Surrogate-model predictions

ML-estimated HSE06 gives an Ag_C-C_i pair in 4H-silicon carbide (remark: shallow levels aren't counted) a (+2/+3) CTL above the VBM of 0.14 eV.